Output of a DFT surrogate for real and hypothetical materials (not first-principles results).

| crystal | theory | remark | result |
|---|---|---|---|
| amorphous SiO2/HfO2 with an oxide layer of 75% Cs and 25% Pb | ML-DFT (r2SCAN) | a learned potential made the glass; this method failed a lab check; the HfO2 is largely crystalline | Vth shift -1.960 V |
| P11Ti16W73 glass | ML-DFT (r2SCAN) | a learned potential made the glass; the modulus is about 15% above a fully relaxed glass's | modulus of elasticity 207 GPa |